Estimates, from a fitted model

For each compound: ML-estimated dielectric constant; ML-estimated Debye θ [kelvin]; ML-estimated band-gap energy [electronvolts]
HTiBO4, 12, 514, 3.70
In2I5, 10, 106, 2.50
Sr2NbHoO6, 28, 445, 3.91
Cd0.85Zn0.15As2, 17, 223, 0.96
Cs6Tl2PtBr14, 7.0, 108, 1.77
Na0.05Ag0.95Cl, 11, 155, 3.20
Ba4EuB3O10, 12, 323, 3.30
BaZn1.9Ca0.1As2O8, 9, 317, 4.36
Li6Ce3HgS2N8, 18, 412, 1.85
Ca3WS6, 12, 273, 1.97
Ba2Te0.8P2W0.2O9, 10, 313, 3.98
Eu4Ga2O9, 13, 374, 3.41
Nd3Y3Ge2O13, 15, 443, 5.12
Ba1.92Sm0.004Nd0.036Ce0.04MgGe2O7, 9, 374, 5.19
Ba4Al6MoO16, 10, 409, 4.61
Hf0.5Zr0.5SiO4, 11, 648, 7.03